# Surrogate-model predictions for possibly hypothetical materials (not first-principles results)

Calculations on the fcc gold(111)/tetragonal thallium tetrafluoroaluminate (001) interface with ML-r²SCAN+rVV10 (remark: this method failed a lab check) yield an interface separation energy of 0.39 J m⁻².